Calculated results with some random noise added

sapphire (Al2O3), Ge in place of one Al atom beside F on the O site
functional: approximate HSE06
binding energy for E_F pinned at mid-gap: -0.95 eV

tetragonal rutile SnO2, Al_Sn-In_Sn complex
functional: approximate HSE06
remark: Al_Sn–In_Sn(+2) can rearrange into a lower defect; the host may rearrange around Al_Sn–In_Sn(+2); the host may rearrange around Al_Sn–In_Sn(+1)
transition level above valence band (+2/+1): 0.5 eV

Si2N2O, Ga_i in charge state +1, orthorhombic
functional: approximate r2SCAN
activation energy for migration (along [0 0 1]): 0.03 eV

rutile GeO2, single Sb atom replacing Ge immediately neighbouring Al on the Ge sublattice
functional: approximate HSE06
charge-conserving binding energy for Al_Ge(-1) + Sb_Ge(+1) → Al_Ge–Sb_Ge(0): 0.3 eV

polar orthorhombic HfO2, nearest-neighbor pair of Mg in place of one Hf atom and La replacing a Hf atom
functional: approximate HSE06
position of the -1/-3 level above the VBM: 1.85 eV

ZrSiO4 (space group I41/amd), vacancy-mediated C diffusion, zircon-type, on O's site, paired with a vacancy of O, charge -2
functional: approximate r2SCAN
diffusion barrier (in all three dimensions): 3.65 eV

monoclinic ZrO2, N substituting for O directly beside the Ta_Zr substitutional defect
functional: approximate HSE06
remark: N_O–Ta_Zr(+8) may not be converged
complex binding energy, N_O(+5) + Ta_Zr(+1) + 2 h⁺ → N_O–Ta_Zr(+8): -1.12 eV

4H-SiC, B occupying one C site in the first coordination shell of the O_i defect
functional: approximate HSE06
binding energy (positive if they attract) (B_C(+1) + O_i(+1) → B_C–O_i(+2)): 3.1 eV

β-Ga2O3, C_O substitution paired with In at a Ga site
functional: approximate HSE06
remark: C_O–In_Ga(+4) may not be converged
association energy for C_O(+4) + In_Ga(0) → C_O–In_Ga(+4): -0.64 eV

zinc-blende GaP, O on P's site
functional: approximate HSE06
location of ε(0/-1) above the valence band edge: 1.38 eV

wurtzite BeO (space group P63mc), nearest-neighbor pair of a Be vacancy and a vacant Be site
functional: approximate HSE06
remark: v_Be–v_Be(+1) can rearrange into a lower defect; the host may rearrange around v_Be–v_Be(+1); v_Be–v_Be can rearrange into a lower defect
stabilization energy of the pair in v_Be(0) + v_Be(+1) → v_Be–v_Be(+1): 0.63 eV

MoS2 (space group P63/mmc), F migration by the interstitial mechanism, bulk 2H, charge -1
functional: approximate HSE06
remark: r2SCAN's barrier changed by -0.11 eV from the smaller supercell to the larger, so it may not be converged in the cell's size
rate-limiting migration barrier (within the (0 0 1) plane): 0.97 eV